Estimates for ideal, clean interfaces

| Compound | Method | Remark | Work of separation per unit area [J/m2] |
|---|---|---|---|
| P21/m TaSe3(001) on Pn-3m Cu2O(110) | ML-predicted r2SCAN+rVV10 | this method failed a lab check: work of separation | 1.02 |
| Sr2ZnN2 (110)/LiCoO2 (0001) | ML-predicted r2SCAN+rVV10 | - | 1.26 |
| Ti3Se4 (10-10)/MgTe2 (110) | ML-predicted r2SCAN+rVV10 | this method failed a lab check: work of separation | 1.23 |
| NiSb (10-11)/Ir (110) | ML-predicted r2SCAN+rVV10 | - | 4.04 |